Er3 S6 Y1 [P2_1/m]
functional: ML-r²SCAN
minimum lattice thermal conductivity: 0.701 W/(m K)

Ca3 O9 Sn2 Ti1 [P-3m1]
functional: ML-r²SCAN
⟨ħω_LO⟩: 67.0 meV

FeCoInAl [Pmmm]
functional: ML-r²SCAN
real permittivity ε′ at 633 nm: 0.5

Cr1 Ge1 S3 Se1 Tl1 [P-1]
functional: ML-r²SCAN
hydrostatic pressure coefficient of the energy gap: -41 meV/GPa

Y2MgAg4Sn3 [P-4m2]
functional: ML-r²SCAN
stiffness coefficient c66: 33.8 GPa

Ba1 Be2 O7 Si2 [Pmn2_1]
functional: ML-r²SCAN
maximum longitudinal piezoelectric coefficient e_33*: 0.64 C/m2

BeTe(100) (F-43m) on top of Sr4As2O(001) (I4/mmm)
functional: ML-r2SCAN+rVV10
dipole potential step across the interface: 1.96 eV

Y8In [I4/mmm]
functional: ML-r²SCAN
root-mean-square Fermi velocity: 2.09 ×10⁵ m/s